Task: estimate the ML-r²SCAN result for Ir3 Rh1 Sn4 Y2 (P-4m2).
Answer: Poisson ratio 0.411

Q: What does ML-r²SCAN give for ZrHf2ZnC (P4/mmm)?
A: The Poisson ratio is 0.214.

Task: estimate the ML-r²SCAN+rVV10 result for Al1 Au2 Mn1 Te4 (I-42m).
Answer: Poisson ratio 0.413

Q: What does ML-r²SCAN give for Al14 Cr2 V1 Zn6 (Fm-3)?
A: The Poisson ratio is 0.219.

Task: estimate the ML-r²SCAN result for TiPd11 (Cmmm).
Answer: Poisson ratio 0.352

Q: What does ML-r²SCAN give for Ba2 F2 O2 Pd1 (I4/mmm)?
A: The Poisson ratio is 0.312.

Q: What does ML-r²SCAN give for Gd1 Ir4 Ni4 (P42/n)?
A: The Poisson ratio is 0.333.

Task: estimate the ML-r²SCAN result for As4 F3 Fe2 Ti3 (Pmm2).
Answer: Poisson ratio 0.280

Q: What does ML-r²SCAN give for Al8 Ca3 In1 Ni2 Sr1 Zn1 (Ama2)?
A: The Poisson ratio is 0.219.

Q: What does ML-r²SCAN give for Ni7 Pd1 Rh8 Zr8 (Cmcm)?
A: The Poisson ratio is 0.336.

Task: estimate the ML-r²SCAN result for YScMn2PtAu (P1).
Answer: Poisson ratio 0.322

Task: estimate the ML-r²SCAN result for Au3 Ge4 Ir2 (P-43n).
Answer: Poisson ratio 0.387

Q: What does ML-r²SCAN give for Au1 Hf6 Pd1 (Pm-3)?
A: The Poisson ratio is 0.327.

Q: What does ML-r²SCAN+rVV10 give for Pt1 Sb2 Si1 (P3m1)?
A: The Poisson ratio is 0.324.

Task: estimate the ML-r²SCAN+rVV10 result for Al1 Bi1 Se5 Sr2 (Cmc21).
Answer: Poisson ratio 0.281

Task: estimate the ML-r²SCAN result for Hf4 O12 Sr2 Ti1 (P21/c).
Answer: Poisson ratio 0.281

Q: What does ML-r²SCAN give for VWCrRh9 (R3m)?
A: The Poisson ratio is 0.275.

Q: What does ML-r²SCAN give for Au1 Ba5 Zn4 (P4/mmm)?
A: The Poisson ratio is 0.248.

Q: What does ML-r²SCAN give for Al1 Ti2 Zn3 (Pmm2)?
A: The Poisson ratio is 0.208.

Q: What does ML-r²SCAN give for Ta2V4Cr3Fe3 (Pc)?
A: The Poisson ratio is 0.237.

Task: estimate the ML-r²SCAN result for Au1 C2 Fe5 (I4/mcm).
Answer: Poisson ratio 0.313

Q: What does ML-r²SCAN give for ZrGe4C6 (Cmcm)?
A: The Poisson ratio is 0.212.

Task: estimate the ML-r²SCAN+rVV10 result for C4H6BrN3O5 (Pnma).
Answer: Poisson ratio 0.311

Q: What does ML-r²SCAN give for Ba2 C1 Pt6 Sn1 (R-3m)?
A: The Poisson ratio is 0.380.